Q: What does ML-r²SCAN+rVV10 give for the Sr-terminated SrHfO₃(010) (orthorhombic perovskite structure)/Au(001) interface (remark: this method failed a lab check)?
A: The work of separation is 0.9 J/m².

Q: What does ML-r²SCAN+rVV10 give for the Hf(0001)/Ca₄P₂O(001) interface (remark: this method failed a lab check)?
A: The work of separation is 1.5 J/m².